According to ML-r2SCAN with HSE06 band edges, Hf3Ge2 on 4H-SiC(0001) (remark: this method failed a lab check) has an electron barrier of 0.95 eV.
At the ML model of the study of a defect (r2SCAN, against HSE06's band edges) level, Mg at an interstitial site in Ag3PS4 (space group Pmn21, no. 31) (remark: further charges may be stable) shows a defect's formation energy in mid-gap, under the growth that favours it of 2.72 eV.
At the ML-r2SCAN+rVV10 with HSE06 band edges level, C2/m BiSe2(10-1) on P63/mmc WS2(0001), fit 2 shows a valence offset (film less substrate) of -0.05 eV.
At the ML-r2SCAN meta-GGA level, a (010)-oriented KYBeF6 surface (space group P21/m, no. 11) shows a surface energy of 0.45 J/m².
According to ML-r2SCAN meta-GGA, the B_Ir + Ir_B antisite pair in B6IrO12 (space group R-3, no. 148) (charge: 0) has an energy to exchange two nearby atoms of 2.77 eV.
According to ML-RPBE, the (11-20) surface of Ti2Rh3Au (space group P-3m1) has an adsorption energy of CO by RPBE of -1.61 eV.
At the ML-G0W0 from HSE06 with spin-orbit coupling level, Rb2SnTe3 (space group P-1, no. 2) shows an estimated band gap of 2.48 eV.
According to ML-r2SCAN meta-GGA, a dilute Ge impurity in fcc Pt has a heat of solution from its element of -0.72 eV.
According to ML-r2SCAN with HSE06's shift, a-TiO₂-Al₂O₃-La₂O₃-SiO₂ (molar ratio 56.4:21.5:12.8:9.4) (remark: a learned potential made the glass; this method failed a lab check) has an estimated Tauc gap of 4.42 eV.
According to ML-r2SCAN+rVV10, C12H16HgN2O10 (space group P-1, no. 2) has a hole mass of 8.0 m_e.
At the ML-DFT (PBEsol) level, Y5AgZnBi (space group Fmmm, no. 69) shows a phonon-limited resistivity at 300 K of 120 μΩ cm.
According to ML-r2SCAN+rVV10, the PtTe2–monolayer PbI2 interface has a unrelaxed work of separation of 0.19 J/m².
According to ML-HSE06 + spin-orbit coupling, the In0.9375Ga0.0625As0.9375Sb0.0625/GaAs1−xSbx (x = 0.9375) heterojunction, pseudomorphic on InAs(001) (remark: this method failed a lab check) has an electron barrier from the first layer into the second of 0.82 eV.
At the ML-r2SCAN meta-GGA level, SrAgP (space group P4/nmm, no. 129) shows a hole mass of 0.289 m_e.
According to ML-HSE06, on the structure from r2SCAN+D4, GeSe (space group Ama2, no. 40) has an electronic permittivity in HSE06 of 12.7.
At the ML-r2SCAN with HSE06's shift level, amorphous Nb46La43Al11 oxide (remark: a learned potential made the glass; this method failed a lab check) shows an estimated Tauc gap of 4.62 eV.
According to ML-r2SCAN and r2SCAN+rVV10, GeYF5 (space group Cmmm) has a static dielectric constant of 14.3.
According to ML-r2SCAN+rVV10 with HSE06 band edges, Os(0001) in contact with Li3PO4(110) has an electron barrier of 4.76 eV.
According to ML-r2SCAN meta-GGA, Na3Mg2CrO6 (space group C2/m, no. 12) has an electron effective mass of 5.0 electron masses.
At the ML model of a dielectric-dependent hybrid + spin-orbit coupling level, K0.5Na0.5NbO3/NaSbO3 on Ba0.5Sr0.5Sn0.25Ge0.75O3(001) (remark: this method failed a lab check) shows an electron barrier from the first layer into the second of -0.50 eV.
At the ML-r2SCAN meta-GGA level, a neutral Re-site vacancy in TiSRe2 (space group Fm-3m, no. 225) (Re-rich) shows a formation energy of 0.54 eV.
According to ML-r2SCAN with HSE06 band edges, Al on Si's site in CdSiAs2 (space group I-42d) (remark: further charges may be stable) has a transition level above valence band (0/-1) of 0.02 eV.
According to ML-r2SCAN+D4, Sb6P2Te3 (space group R-3m, no. 166) has a formation energy of 0.01 eV per atom.
According to ML-r2SCAN+rVV10, a (011)-oriented Ba2CaSb2 surface (space group P21/c, no. 14) has an ionization energy of 3.35 eV.
At the ML-r2SCAN+D3 level, amorphous S0.35Ge0.34Se0.25Ga0.06 (remark: a learned potential made the glass) shows a formation energy of -0.28 eV/atom.
At the ML-r2SCAN with HSE06's shift level, amorphous HfSiTiZrOx (Hf:Si:Ti:Zr = 70:13:10:7) (remark: a learned potential made the glass; this method failed a lab check) shows an estimated Tauc gap of 4.44 eV.
At the ML-r2SCAN+rVV10, averaged at 300 K level, In2Bi6S9O3 (space group P21) shows a mean hole mass of 1.70 mₑ.
According to ML-r2SCAN meta-GGA, Yb3Sn2Ge3H2C3 (space group R3m) has a plasma frequency of 1.77 eV.
At the ML-r2SCAN+rVV10 level, the ZrTe2–monolayer ZrS3 interface shows a unrelaxed work of separation of 0.27 J/m².
According to ML-r2SCAN+rVV10, a dilute As impurity in Sn (space group C2/m, no. 12) has a heat of solution from its element of 0.20 eV.
At the ML-HSE06 + spin-orbit coupling level, the In0.1875Al0.125Ga0.6875As0.375P0.625/AlxGa1−xAs (x = 0.0625) heterojunction, pseudomorphic on GaAs(001) (remark: this method failed a lab check) shows a hole barrier from the first layer into the second of -0.27 eV.
According to ML-r2SCAN meta-GGA, the (201) surface of PdAl (space group C2/m) has a work function of 4.55 eV.